Estimated by a model fitted to DFT

ML-predicted HSE06 gives W on Ge's site next to interstitial C in rutile GeO2 (P42/mnm) a pairing energy (EF at midgap, energy released on pairing) of -0.18 eV.

surrogate HSE06 gives a Cu–Cu defect pair (Cu_i–Cu_i) in monoclinic hafnium oxide a pairing energy ((Cu_i-Cu_i)^{•••} from Cu_i^{•} + Cu_i^{••}, energy released on pairing) of -0.09 eV.

ML-estimated HSE06 gives P on N's site next to interstitial Mn in wurtzite GaN (P63mc) (remark: shallow levels aren't counted) a charge-state transition level (3+/2+) referenced to the VBM of 0.76 eV.

ML-estimated HSE06 predicts that Fe migration by the vacancy mechanism in SiC (P63mc) (4H, on C's site, paired with a vacancy of C, charge -1) has a migration barrier of 4.04 eV.

surrogate HSE06 predicts that an As–O defect pair (As_O–O_i) in monoclinic zirconia (P21/c) (remark: shallow levels aren't counted) has a charge-state transition level (7+/5+) referenced to the VBM of 0.26 eV.

ML-HSE06 predicts that a Mn–Mn defect pair (Mn_i–Mn_i) in silicon-I has a pairing energy ((Mn_i-Mn_i)^{••} from Mn_i^{•} + Mn_i^{•}, energy released on pairing) of 0.77 eV.

ML-predicted HSE06 gives a Ge–Ga defect pair (Ge_Ga–Ga_i) in beta-gallium oxide a pairing energy (neutral defects, energy released on pairing) of 0.22 eV.

surrogate HSE06 gives an Al–Be defect pair (Al_Si–Be_Si) in hafnon (hafnium silicate) (remark: shallow levels aren't counted) an acceptor ionization energy (0/−) of 1.16 eV.

estimated HSE06 predicts that a Cu–Be defect pair (Cu_Si–Be_i) in quartz (silica) (P3221) (remark: shallow levels aren't counted) has a charge-state transition level (−/2−) referenced to the VBM of 6.47 eV.

ML-HSE06 predicts that a N–Na defect pair (N_O–Na_i) in ordered Hf0.5Zr0.5O2 (Pc) (ordered alloy structure) (remark: shallow levels aren't counted) has a charge-state transition level (4+/2+) referenced to the VBM of 1.55 eV.

ML-predicted HSE06 gives a Mo–Cu defect pair (Mo_Ga–Cu_i) in zinc-blende gallium phosphide a pairing energy (EF at the VBM, energy released on pairing) of -0.41 eV.

estimated HSE06 predicts that a F–Mn defect pair (F_i–Mn_i) in bixbyite indium oxide has a pairing energy ((F_i-Mn_i)^{×} from F_i′ + Mn_i^{•}, energy released on pairing) of 0.7 eV.